orthorhombic NpBr$_{2}$Cl$_{2}$ (Cmmm, orthorhombic)
functional: ML-r2SCAN+rVV10 and HSE06
static dielectric constant ε$_{0}$: 7.3

monoclinic Sr$_{5}$N$_{2}$S$_{2}$ (C2/m, monoclinic)
functional: ML-r²SCAN
static dielectric constant ε$_{0}$: 16.3

Li2HfMg3TePd3O15 (R3)
functional: ML-HSE
static dielectric constant ε$_{0}$: 13.6

CsPuO4 (P21/c)
functional: ML-r2SCAN+U and PBEsol+U
static dielectric constant ε$_{0}$: 10.7

monoclinic NdAsO$_{3}$ (P2$_{1}$/m, monoclinic)
functional: ML-PBEsol+U
static dielectric constant ε$_{0}$: 18.8

tetragonal Sc$_{2}$Hf$_{2}$O$_{5}$Se$_{2}$ (I4/mmm, tetragonal)
functional: ML-r²SCAN
static dielectric constant ε$_{0}$: 17.0

monoclinic La$_{2}$CoSnO$_{6}$ (C2/c, monoclinic)
functional: ML-PBEsol+U
static dielectric constant ε$_{0}$: 23.2

trigonal AgNbTeO$_{6}$ (P$\bar{3}$1c, trigonal)
functional: ML-r²SCAN
static dielectric constant ε$_{0}$: 15.4

tetragonal Al$_{2}$GeTe (I$\bar{4}$2d, tetragonal)
functional: ML-HSEsol
static dielectric constant ε$_{0}$: 11.9

orthorhombic Tb$_{5}$O$_{4}$(SO$_{3}$)$_{2}$Cl$_{3}$ (P2$_{1}$2$_{1}$2$_{1}$, orthorhombic)
functional: ML-r²SCAN
static dielectric constant ε$_{0}$: 13.1

cubic SrCl$_{2}$ (Pa$\bar{3}$, cubic)
functional: ML-PBE0
static dielectric constant ε$_{0}$: 9.1

Rb2Na3InO4 (Pnnm)
functional: ML-r²SCAN
static dielectric constant ε$_{0}$: 9.9

CaMgSiS4 (P21212)
functional: ML-r2SCAN+rVV10
static dielectric constant ε$_{0}$: 10.0

monoclinic Rb$_{2}$AcUTe$_{4}$ (P2/m, monoclinic)
functional: ML-r2SCAN and r2SCAN+rVV10
static dielectric constant ε$_{0}$: 10.9

Ho3TmAg4Se8 (P-42_1m, #113)
functional: ML-r2SCAN and r2SCAN+rVV10
static dielectric constant ε$_{0}$: 17.1

rhombohedral AgAsS$_{2}$ (R$\bar{3}$m, rhombohedral)
functional: ML-r²SCAN
static dielectric constant ε$_{0}$: 175

orthorhombic Ba$_{2}$CaSe$_{3}$ (Pnma, orthorhombic)
functional: ML-r2SCAN+rVV10 and HSE06
static dielectric constant ε$_{0}$: 11.4

tetragonal CaCuF$_{4}$ (I4/mcm, tetragonal)
functional: ML-PBEsol+U
static dielectric constant ε$_{0}$: 6.9

triclinic Ag$_{2}$NiPdF$_{6}$ (P$\bar{1}$, triclinic)
functional: ML-r2SCAN+U and HSE06
static dielectric constant ε$_{0}$: 6.6

orthorhombic SrCu$_{2}$Se$_{2}$ (Fddd, orthorhombic)
functional: ML-r2SCAN and r2SCAN+rVV10
static dielectric constant ε$_{0}$: 14.7

monoclinic RaLu$_{2}$O$_{4}$ (P2/m, monoclinic)
functional: ML-HSE
static dielectric constant ε$_{0}$: 18.3

orthorhombic CaTa$_{2}$O$_{4}$ (Pbcm, orthorhombic)
functional: ML-r²SCAN
static dielectric constant ε$_{0}$: 11.8

Cs4Na2Sn3Se3S6 (R-3m)
functional: ML-r2SCAN and r2SCAN+rVV10
static dielectric constant ε$_{0}$: 8.0

orthorhombic Ba$_{2}$CdBiSb (Cmc2$_{1}$, orthorhombic)
functional: ML-r2SCAN and r2SCAN+rVV10
static dielectric constant ε$_{0}$: 18.6